Estimates for ideal, clean interfaces

Formula; Theory; Remark; W_sep [J m⁻²]
hexagonal CdS(10-10)/rhombohedral CrGeTe3(0001); ML-predicted r²SCAN+rVV10; -; 0.33
cubic YH2(110)/tetragonal TiGa3(001); ML-predicted r²SCAN+rVV10; -; 1.71
Fm-3m Co2MnGe(111) on Fm-3m Al(111); ML-predicted r²SCAN+rVV10; -; 4.19
trigonal Ti6O(0001)/rhombohedral YOF(0001); ML-predicted r²SCAN+rVV10; this method failed a lab check: work of separation; 1.09
cubic C(100)/cubic CaS(100); ML-predicted r²SCAN+rVV10; -; 1.24
Ru(0001) on Co-ended CoSi(111) (FeSi structure); ML-predicted r²SCAN+rVV10; this method has passed no lab check, and failed one on pairs that react; 4.25
hexagonal Ta2GaC(0001)/monoclinic TaSb2(001); ML-predicted r²SCAN+rVV10; -; 4.31
orthorhombic Pb3O4(110)/orthorhombic CaSO4(001); ML-predicted r²SCAN+rVV10; -; 0.29